According to ML-r2SCAN meta-GGA, the (0001) surface of Hf2CBi in R-3m has a surface energy of 0.64 J/m2.
At the ML model of a dielectric-dependent hybrid + spin-orbit coupling level, the β-(In0.125Ga0.875)2O3/β-Al0.25In0.5Ga1.25O3 heterojunction on a (001) β-Al1.25In0.25Ga0.5O3 substrate (remark: this method failed a lab check) shows an electron barrier from the first layer into the second of -0.04 eV.
At the ML-r2SCAN meta-GGA level, Sc2Ge2Pd9Rh in Pnma shows a shear modulus of 55 GPa.
According to ML-r2SCAN meta-GGA, YPtAl4 in Cmcm has an energy of formation of -0.78 eV/atom.
According to ML-r2SCAN+rVV10 on a learned potential's paths, V_{Te} migration in Ta2Te5 in R-3m (path: the easiest) has a migration barrier of 1.01 eV.
According to ML-r2SCAN meta-GGA, the (113) surface of Mg4Pt3Al16 in P4/mmm has a work function of 4.14 eV.
According to ML-HSE06 hybrid DFT, Tl3Y2HfS6 in C2/m has a predicted band gap of 0.00 eV.
According to ML-r2SCAN meta-GGA, Tb2MgNi6Al7Si2 in Cmmm has a phonon-limited resistivity at 300 K of 12.6 μΩ cm.
At the ML-r2SCAN meta-GGA level, the yttrium–iron anti-site defect pair in YFe3CoB in R-3m (charge: 0) shows an energy to exchange two nearby atoms of 2.78 eV.
According to ML-r2SCAN meta-GGA, the (112) surface of Mg2ReRuC4N2 in Pnma has a work function of 4.28 eV.
At the ML-r2SCAN meta-GGA level, ScZrPt2Bi2 in I-42d shows a plasma frequency of 2.04 eV.
According to ML-r2SCAN+U, TbRhO3 in R3c has a shear modulus of 64 GPa.
At the ML-r2SCAN+rVV10 level, Pmc21 ScAlN2(010) [wurtzite (10-10)] on Fm-3m PbS(100) (remark: this method failed a lab check) shows a work of separation of 1.26 J/m².
According to ML-r2SCAN+rVV10, C8H18BBr2NO2 in P-1 has a mean electron mass of 4.0 m_e.
According to ML-r2SCAN with HSE06 band edges, the point defect N_{i} in La2O2(CN2) in P6_3/mmc (remark: further charges may be stable) has a transition level above valence band (+1/0) of 1.65 eV.
At the ML-r2SCAN meta-GGA level, Ti2Nb8Mo in C2/m shows a predicted band gap of 0.00 eV.